Estimates for ideal, clean interfaces

| compound | functional | remark | work of separation [J/m²] |
|---|---|---|---|
| I4/mmm Mn3Ga(001) on Fm-3m PbTe(110) | ML-r2SCAN+rVV10 | this method failed a lab check: work of separation | 1.4 |
| Pnma NiSi(001) on Fd-3m C(100) | ML-r2SCAN+rVV10 | this method failed a lab check: work of separation | 3.4 |
| tetragonal zirconium trialuminide (001)/rhombohedral sodium yttrium sulfide (0001) interface | ML-r2SCAN+rVV10 | this method failed a lab check: work of separation | 0.3 |
| Cr(110) on YB-ended YB2(11−21) (aluminium diboride structure) | ML-r2SCAN+rVV10 | this method has passed no lab check, and failed one on pairs that react | 4 |